Estimates for ideal, clean interfaces

| crystal | functional | remark | W_sep [J/m2] |
|---|---|---|---|
| P6222 NbSi2(10-10) on Im-3m Na(110) | ML-r2SCAN+rVV10 | - | 1.3 |
| tetragonal Ti5Se4 (100) on top of perovskite KMgH3 (110) | ML-r2SCAN+rVV10 | this method failed a lab check: work of separation | 0.8 |
| Pm-3m TiTc(111) on R-3c Fe2O3(0001) | ML-r2SCAN+rVV10 | this method failed a lab check: work of separation | 3.4 |
| orthorhombic NbB (010) on top of rhombohedral TlBiTe2 (10-14) | ML-r2SCAN+rVV10 | this method failed a lab check: work of separation | 2.7 |
| tetragonal AlInAs2 (112) [zincblende (110)] on top of orthorhombic RuAs2 (010) | ML-r2SCAN+rVV10 | - | 0.9 |
| pyrochlore Ca2Ta2O7 (110) on top of cubic CsAu (110) | ML-r2SCAN+rVV10 | - | 0.5 |
| monoclinic Y2SiO5 (10-1) on top of InSe (0001) (P-6m2) | ML-r2SCAN+rVV10 | - | 0.3 |